## ZnTiO3 (No. 148), thorium dopant on a zinc site, at the chemical potential limit most favorable to the defect
ML-r2SCAN with HSE06 band edges results
remark: further charges may be stable
formation energy with Fermi level in mid gap: -0.40 eV

## amorphous Si57La32Y11 oxynitride with 29% N
ML-DFT-r2SCAN results
remark: a learned potential made the glass
formation energy: -2.72 eV/atom

## N16H6O8Al2 (No. 12), vacant nitrogen site
ML-r2SCAN+rVV10 with HSE06 band edges results
remark: further charges may be stable
transition level above valence band (+1/0): 2.81 eV

## non-crystalline Bi-doped SiO2 (19 cation % Bi)
ML-r2SCAN+rVV10 results
remark: a learned potential made the glass
density: 3.46 g/cm³

## TaOSCl7 (No. 62)
ML-DFT-r2SCAN results
mean lattice thermal conductivity with one isotope of each element at 300 K by the Boltzmann equation in r2SCAN: 0.52 W/(m K)

## RhSi deposited on 4H-SiC(000-1)
ML-r2SCAN with HSE06 band edges results
remark: this method failed a lab check
electron barrier: 1.47 eV

## Co3Cd3In4 (No. 166)
ML-DFT-r2SCAN results
energy of formation: 0.10 eV per atom

## BaCoSn (No. 129)
ML-r2SCAN+rVV10 results
energy of formation: -0.25 eV per atom